According to ML-r2SCAN+D3, a-Ge0.26As0.3Sb0.16Te0.14Se0.14 (remark: a learned potential made the glass) has a formation energy per atom of 0.04 eV/atom.

At the ML-r2SCAN+rVV10, without spin-orbit coupling, over all directions level, ordered Al3Cd2Te2.25Se2.75 (space group #217) shows an electron band mass of 0.276 m_0.